# ML estimates for real and hypothetical materials (not calculations)

amorphous Hf50Si42Ti5Zr3 oxide | ML-r2SCAN+rVV10 (remark: a learned potential made the glass) | density 5.84 g/cm³
amorphous In78Ga22 oxide | ML-r2SCAN+rVV10 (remark: a learned potential made the glass) | density 6.59 g/cm³
a-AsSeS (atomic ratio As:Se:S = 43:7:50) | ML-r2SCAN+rVV10 (remark: a learned potential made the glass) | density 3.34 g/cm³
amorphous Si66Hf34 oxide | ML-r2SCAN+rVV10 (remark: a learned potential made the glass) | density 4.33 g/cm³
a-WN (atomic ratio W:N = 54:46) | ML-r²SCAN (remark: a learned potential made the glass) | density 14.47 g/cm³
CoFeSiB metallic glass (atomic ratio Co:Fe:Si:B = 45:23:14:18) | ML-r²SCAN (remark: a learned potential made the glass) | density 7.42 g/cm³
amorphous Ba80B20 | ML-r²SCAN (remark: a learned potential made the glass) | density 4.41 g/cm³
amorphous Mo53Ta35Zr12 oxide | ML-r2SCAN+rVV10 (remark: a learned potential made the glass) | density 5.67 g/cm³
a-Al–Hf–O–N (37.8 at.% Al, 3.3 at.% Hf, 50.1 at.% O and 8.8 at.% N) | ML-r2SCAN+rVV10 (remark: a learned potential made the glass) | density 3.86 g/cm³
a-Zr–Pb–O (23.7 at.% Zr, 14.5 at.% Pb and 61.8 at.% O) | ML-r2SCAN+rVV10 (remark: a learned potential made the glass) | density 6.52 g/cm³
amorphous Zr54Ti30Ta16 oxide | ML-r2SCAN+rVV10 (remark: a learned potential made the glass) | density 5.57 g/cm³
a-Hf–Zr–O (32 at.% Hf, 1.3 at.% Zr and 66.7 at.% O) | ML-r2SCAN+rVV10 (remark: a learned potential made the glass) | density 9.39 g/cm³